Calculated results with some random noise added

Crystal & Space group & System & Theory & Remark & Result \\
\hline
2H-tungsten diselenide & - & pair made of Re incorporated on the W sublattice and a vacancy on the Se sublattice (Re_W–V_Se) & approximate HSE06 & - & transition level below conduction band (+1/0) 0.87 eV \\
cuprite (copper(I) oxide) & - & pair made of Na incorporated on the Cu sublattice and Zn incorporated on the Cu sublattice (Na_Cu–Zn_Cu) & approximate HSE06 & - & transition level below conduction band (+1/0) 1 eV \\
alpha-aluminum oxide & - & pair made of Si incorporated on the Al sublattice and Ti incorporated on the Al sublattice (Si_Al–Ti_Al) & approximate HSE06 & - & transition level below conduction band (-3/-4) 0.43 eV \\
rhombohedral LAO & - & pair made of Ca incorporated on the La sublattice and Hf incorporated on the Al sublattice (Ca_La–Hf_Al) & approximate HSE06 & - & transition level below conduction band (+1/0) 5.01 eV \\
monoclinic HfO2 & P21/c & Mg on Hf's site next to Sc on Hf's site & approximate HSE06 & - & transition level below conduction band (-1/-3) 4.35 eV \\
m-zirconium dioxide & - & pair made of La incorporated on the Zr sublattice and Nb incorporated on the Zr sublattice (La_Zr–Nb_Zr) & approximate HSE06 & - & transition level below conduction band (+1/0) 4.53 eV \\
wurtzite AlN & P63mc & Ge on Al's site next to interstitial N & approximate HSE06 & - & transition level below conduction band (+2/+1) 4.45 eV \\
wurtzite GaN & P63mc & Mn on Ga's site next to a vacancy of N & approximate HSE06 & - & transition level below conduction band (+3/+2) 2.99 eV \\
quartz (silicon dioxide) & No. 154 & pair made of C incorporated on the O sublattice and S incorporated on the O sublattice (C_O–S_O) & approximate HSE06 & C_O–S_O(+3) may not be converged; the host may rearrange around C_O–S_O(+2) & transition level below conduction band (+3/+2) 7.78 eV \\
zinc-blende ZnSe & No. 216 & pair made of Al incorporated on the Zn sublattice and a vacancy on the Zn sublattice (Al_Zn–V_Zn) & approximate HSE06 & - & transition level below conduction band (0/-1) 1.79 eV \\
β-gallium(III) oxide & No. 12 & pair made of F incorporated on the O sublattice and Fe incorporated on the Ga sublattice (F_O–Fe_Ga) & approximate HSE06 & - & transition level below conduction band (+1/0) 1.27 eV \\
zinc-blende Si0.5Ge0.5 & - & pair made of B incorporated on the Si sublattice and a vacancy on the Ge sublattice (B_Si–V_Ge), ordered arrangement of the alloy atoms & approximate HSE06 & B_Si–v_Ge(-1) can rearrange into a lower defect; B_Si–v_Ge(-2) can rearrange into a lower defect & transition level below conduction band (-1/-2) 0.45 eV \\
HfSiO4 & I41/amd & Al on Si's site next to Y on Hf's site & approximate HSE06 & - & transition level below conduction band (-1/-2) 6.23 eV \\
quartz-type germania & - & pair made of Al incorporated on the Ge sublattice and N incorporated on the O sublattice (Al_Ge–N_O) & approximate HSE06 & - & transition level below conduction band (0/-1) 2.29 eV \\
ordered Hf0.5Zr0.5O2 & No. 7 & pair made of Sc incorporated on the Hf sublattice and Y incorporated on the Hf sublattice (Sc_Hf–Y_Hf), ordered arrangement of the alloy atoms & approximate HSE06 & the host may rearrange around Sc_Hf–Y_Hf(+1) & transition level below conduction band (+1/0) 4.66 eV \\
cubic yttria & No. 206 & pair made of Al incorporated on the Y sublattice and Si incorporated on the Y sublattice (Al_Y–Si_Y) & approximate HSE06 & - & transition level below conduction band (+2/+1) 4.62 eV \\